{"formula": "Hf3Ti3Os8Sn2", "sg": "Pm-3m", "case": "(110) surface", "xc": "ML-r²SCAN+rVV10", "surface energy [J m⁻²]": 2.94}
{"formula": "ScTaIn2Sn2", "sg": "No. 160", "xc": "ML-r2SCAN meta-GGA", "shear modulus μ [GPa]": 34.1}
{"formula": "Ca3Ga3Ti2TaO14", "sg": "No. 150", "case": "interstitial Au", "xc": "an ML model of the study of a defect (r²SCAN, against HSE06's band edges)", "remark": "further charges may be stable", "defect formation enthalpy at mid-gap EF under the growth conditions most favourable to the defect [eV]": 2.96}
{"formula": "tetragonal FePt(001)/rhombohedral InF3(0001) stack", "xc": "ML-r²SCAN+rVV10 with HSE06 band edges", "remark": "this method failed a lab check", "electron barrier height [eV]": 0.65}
{"formula": "YbNiGeAs", "sg": "No. 129", "xc": "ML-r2SCAN meta-GGA", "bulk modulus B0 [GPa]": 87}
{"formula": "(001) BaSmAgSe3 surface", "sg": "No. 63", "case": "from the bulk band edges", "xc": "ML-HSE06 hybrid DFT", "remark": "4f levels left out", "IP [eV]": 5.07}
{"formula": "Cs3InSb2", "sg": "No. 12", "case": "antisite In on the Sb sublattice", "xc": "ML-r²SCAN with HSE06 band edges", "remark": "further charges may be stable", "(0/+1) level relative to the valence band maximum [eV]": 0.30}
{"formula": "Pb4ZrGe3O12", "sg": "No. 107", "case": "migration of the O vacancy, ion charge: -2, path: the easiest", "xc": "ML-HSE06 on a learned potential's paths", "migration barrier Em [eV]": 0.51}
{"formula": "crystalline Ag3TaN4/amorphous HfO2 interface", "xc": "ML-r2SCAN meta-GGA", "remark": "a learned potential made the glass", "unrelaxed work of adhesion [J m⁻²]": 1.66}
{"formula": "amorphous B60W25Sb15 oxide", "xc": "ML-r²SCAN+rVV10", "remark": "a learned potential made the glass", "ΔEf [eV atom⁻¹]": -2.24}
{"formula": "Ta4Au2N4O7", "sg": "No. 14", "xc": "ML-r2SCAN meta-GGA", "electron effective mass [m_e]": 0.69}
{"formula": "Ru4Pt3", "sg": "No. 166", "xc": "ML-r2SCAN meta-GGA", "bulk modulus B0 [GPa]": 300}
{"formula": "Mg3Tl2GeSb6Se15", "sg": "No. 182", "case": "temperature: 300", "xc": "ML-r²SCAN+rVV10", "isotropic average of the lattice thermal conductivity tensor at 300 K without isotopic disorder (phonon Boltzmann equation, r2SCAN meta-GGA) [W/m·K]": 0.45}
{"formula": "Th5Tl6Ag2Bi4S15", "sg": "No. 157", "xc": "ML-r2SCAN meta-GGA", "E_f [eV atom⁻¹]": -1.18}
{"formula": "amorphous As49Te51", "xc": "an ML model of a learned potential", "mass per unit volume [g cm⁻³]": 5.35}
{"formula": "Y2O2(CN2)", "sg": "P-3m1", "case": "(01-11) surface, from the bulk band edges", "xc": "ML-HSE06 hybrid DFT", "IP [eV]": 6.49}